Learned estimates of DFT results for known or invented materials (not first-principles results)

With ML-r²SCAN, we obtain for Mg6PdGa [I4/mmm] an elastic shear modulus of 25.8 GPa.